Rough figures, taken from calculations and perturbed at random

tetragonal SrTiO$_{3}$, $\mathrm{Br_{i}}$ diffusion, q = +1 by approximate hybrid DFT (HSE06) (remark: The lowest form's or the saddle's largest moves, in the smaller cell and then in HSE06, add up to over 0.8 Å, so HSE06's value is less sure) -> migration barrier in all three dimensions 1.36 eV
anatase TiO$_{2}$, $\mathrm{Ru_{i}}$ diffusion, q = +4, unpaired electrons: 2 by approximate hybrid DFT (HSE06) -> migration barrier in all three dimensions 1.7 eV
rutile SnO$_{2}$, migration of the $\mathrm{Si_{Sn}}$–$\mathrm{Va_{Sn}}$ pair, q = -4 by approximate DFT (r2SCAN) -> migration barrier E$_{m}$ in the [0 0 1] direction 2.02 eV
zincblende GaP, $\mathrm{Zr_{i}}$ diffusion, q = +1, unpaired electrons: 3 by approximate DFT (r2SCAN) (remark: If the spin changes on the way, to 1 unpaired electrons, the barrier in r2SCAN could be as low as 1.49 eV; If the spin changes on the way, to 1 unpaired electrons, the barrier in HSE06 could be as low as 1.59 eV) -> migration barrier in all three dimensions 2.09 eV
hexagonal BN, $\mathrm{Ni_{i}}$ diffusion, q = 0 by approximate DFT (r2SCAN) -> migration barrier within the (0 0 1) plane 0.28 eV
diamond-cubic Ge, $\mathrm{W_{i}}$ diffusion, q = +1, unpaired electrons: 1 by approximate DFT (r2SCAN) (remark: The search reached its limit of time before it had tried every likely hop, so a lower path is likelier than usual; If the spin changes on the way, to 3 unpaired electrons, the barrier in r2SCAN in the smaller cell could be as low as 0.66 eV) -> migration barrier in all three dimensions 1.49 eV
rhombohedral YOF, $\mathrm{Ga_{i}}$ diffusion, q = +1 by approximate hybrid DFT (HSE06) -> migration barrier within the (0 0 1) plane 1.82 eV
fluorite-type CaF$_{2}$, migration of the $\mathrm{Si_{Ca}}$–$\mathrm{Va_{Ca}}$ pair, q = 0 by approximate DFT (r2SCAN) -> migration barrier in all three dimensions 1.77 eV
wurtzite GaN, $\mathrm{Sn_{i}}$ diffusion, q = +2 by approximate DFT (r2SCAN) -> migration barrier within the (0 0 1) plane 1.73 eV
YF3 (Pnma), Ar migration by the interstitial mechanism, orthorhombic, charge 0 by approximate DFT (r2SCAN) (remark: In r2SCAN another form that isn't compact lies up to 0.2 eV below the one that the barrier counts from) -> migration barrier E$_{m}$ in the [0 1 0] direction 0.4 eV
zincblende BAs, $\mathrm{Cr_{i}}$ diffusion, q = +1, unpaired electrons: 5 by approximate DFT (r2SCAN) -> migration barrier in all three dimensions 2.11 eV
fcc Cu, migration of the $\mathrm{Ru_{Cu}}$–$\mathrm{Va_{Cu}}$ pair by approximate DFT (r2SCAN) -> migration barrier in all three dimensions 1.58 eV
hexagonal La$_{2}$O$_{3}$, $\mathrm{Al_{i}}$ diffusion, q = +3 by approximate hybrid DFT (HSE06) (remark: The lowest form distorts the whole of the smaller supercell, so paths through it had only the larger one's lighter search; The lowest form's or the saddle's largest moves, in the smaller cell and then in HSE06, add up to over 0.8 Å, so HSE06's value is less sure) -> migration barrier within the (0 0 1) plane 1.06 eV
zincblende InP, $\mathrm{Ti_{i}}$ diffusion, q = +4 by approximate DFT (r2SCAN) -> migration barrier in all three dimensions 2.09 eV
SiC (P63mc), Cu migration by the interstitial mechanism, 4H, charge +1 by approximate DFT (r2SCAN) -> migration barrier in all three dimensions 1.57 eV
ordered ferroelectric HfZrO$_{4}$, $\mathrm{Mn_{i}}$ diffusion, q = +3, unpaired electrons: 4 by approximate DFT (r2SCAN) -> migration barrier E$_{m}$ in the [1 0 0] direction 2.92 eV